Machine-learning estimates, not calculations

Crystal  Space group  System  Theory  Remark  Result
α-quartz SiO2  -  S_O-N_i pair  surrogate HSE06  shallow levels aren't counted  0/-1 ionization level above the VBM 4.22 eV
bulk 2H-MoS2  -  substitutional Al on the Mo site paired with Zr occupying one Mo site at nearest-neighbour distance  ML-estimated HSE06  -  complex binding energy for total charge -3 -0.67 eV
polar orthorhombic HfO2  -  complex of a La atom occupying a Hf site and an O atom at an interstitial site  ML-predicted HSE06  shallow levels aren't counted  ε(-1/-3) above the valence band maximum 2.42 eV
Y2O3  Ia-3  B on interstitial sites in charge state -1, bixbyite  ML-predicted r2SCAN  -  migration barrier 1.79 eV
bixbyite In2O3  Ia-3  hafnium in place of one indium atom beside barium at an indium site  ML-HSE06  -  pair binding energy for a Fermi level at mid-gap 0.54 eV
SnO2  -  +2 state of Cr in interstitial configuration, rutile  ML-predicted r2SCAN  -  migration energy 0.87 eV
tetragonal ZrO2  -  interstitial Co atom carrying total charge +2  estimated r2SCAN  -  energy barrier for diffusion (excluding formation) 2.25 eV
InGaZnO4  P2/m  Cd atom occupying a Zn site next to an In vacancy, an ordered alloy  ML-predicted HSE06  shallow levels aren't counted  CBM-referenced depth of ε(0/-2) 1.59 eV
ceria (CeO2)  Fm-3m  Be_Ce-Ga_O pair  ML-estimated HSE06  -  charge-conserving binding energy for Be_Ce(-2) + Ga_O(-1) → Be_Ce–Ga_O(-3) 1.41 eV
monoclinic Ga2O3  -  Cl occupying one O site adjacent to As substituting for O  estimated HSE06  -  binding energy (positive if they attract) (As_O(0) + Cl_O(+1) → As_O–Cl_O(+1)) 0.16 eV
Si  -  interstitial W atoms, q = +2, diamond-cubic  ML-estimated r2SCAN  -  migration energy 1.81 eV
hexagonal BN  -  Zr-on-B substitution and a single B vacancy side by side  ML-estimated HSE06  -  fixed-charge binding energy (q = -2) 4.15 eV
zinc-blende GaP  -  Li on Ga's site next to Na on Ga's site  ML-predicted HSE06  -  binding energy (positive if they attract) (Li_Ga(-1) + Na_Ga(-2) → Li_Ga–Na_Ga(-3)) -0.19 eV
CuAu-I ordered InGaAs2  -  C on the In sublattice directly beside a single Ti atom replacing Ga, an ordered alloy  ML-HSE06  shallow levels aren't counted  E_C − ε(+2/+1) 0.02 eV
Co  -  P_Co-V_Co pair, hcp  surrogate r2SCAN  -  migration barrier 0.85 eV
zinc-blende ZnSe  F-43m  C substituting for Se paired with a Fe atom at an interstitial site  ML-estimated HSE06  -  fixed-charge binding energy for C_Se(-2) + Fe_i(+1) → C_Se–Fe_i(-1) 1.43 eV
4H-SiC  P63mc  B_C-Cu_i complex  surrogate HSE06  -  complex binding energy with E_F at the valence band's top 0.76 eV
2H-WSe2  P63/mmc  Ti substituting for W beside a P_W substitution  ML-predicted HSE06  -  binding energy (attraction positive) for P_W(0) + Ti_W(0) → P_W–Ti_W(0) 0.56 eV
wurtzite GaN  -  Mo_Ga-Ni_Ga complex  ML-HSE06  shallow levels aren't counted  0/-1 level relative to the VBM 2.89 eV
zinc-blende GaAs  -  nearest-neighbor pair of a Na interstitial and a Re_Ga substitution  ML-HSE06  shallow levels aren't counted  transition level below conduction band (+1/0) 0.42 eV
rock-salt MgO  -  Li on Mg's site next to Zn on Mg's site  ML-predicted HSE06  -  charge-conserving binding energy for Li_Mg(-1) + Zn_Mg(0) → Li_Mg–Zn_Mg(-1) 0.07 eV
CoSi2  Fm-3m  vacancy-assisted Y on Si sites (with V_Si), fluorite-type  ML-predicted r2SCAN  -  energy barrier for diffusion (excluding formation) 2.46 eV
HfZrO4  Pc  F_O-N_i complex, an ordered alloy  estimated HSE06  shallow levels aren't counted  transition level above valence band (+2/0) 2.32 eV
WS2  P63/mmc  interstitial Re atoms [+1], bulk 2H  ML-estimated HSE06  -  activation energy for migration 1.42 eV